Machine-learning estimates, not calculations

Task: estimate the surrogate r²SCAN+rVV10 result for the LaTaO₄(001) [P2₁/c]/AlN(11-20) [P6₃mc] interface.
Answer: work per unit area to separate the interface into two free surfaces 1.46 J/m²

Q: What does surrogate r²SCAN+rVV10 give for the Ni₃P(110) [I-4]/CrO₂(110) [P4₂/mnm] interface?
A: The work per unit area to separate the interface into two free surfaces is 1.62 J/m².

Q: What does surrogate r²SCAN+rVV10 give for the CoPt(100) [P4/mmm]/Hf₅Al₃N(10-10) [P6₃/mcm] interface?
A: The work per unit area to separate the interface into two free surfaces is 4.72 J/m².

Task: estimate the surrogate r²SCAN+rVV10 result for the TaRuSb(110) [F-43m]/HfSe₃(001) [P2₁/m] interface.
Answer: work per unit area to separate the interface into two free surfaces 1.43 J/m²

Q: What does surrogate r²SCAN+rVV10 give for the B-type pentoxide-type Nb₂O₅(111)–Cu₃Au(111) interface (remark: this method failed a lab check: a work of adhesion's change between two substrates)?
A: The reversible work per unit area to separate the interface into two free surfaces is 0.89 J/m².

Q: What does surrogate r²SCAN+rVV10 give for the MgB₂(10-11) [P6/mmm]/GaN(100) [F-43m] interface (remark: this method failed a lab check: work of separation)?
A: The work per unit area to separate the interface into two free surfaces is 3.96 J/m².

Task: estimate the surrogate r²SCAN+rVV10 result for the V₂GaC(0001) [P6₃/mmc]/GeAsSe(001) [Pnna] interface (remark: this method failed a lab check: work of separation).
Answer: work per unit area to separate the interface into two free surfaces 2.49 J/m²

Task: estimate the surrogate r²SCAN+rVV10 result for the La(0001) [P6₃/mmc]/Zr₂InN(0001) [P6₃/mmc] interface.
Answer: work per unit area to separate the interface into two free surfaces 2.48 J/m²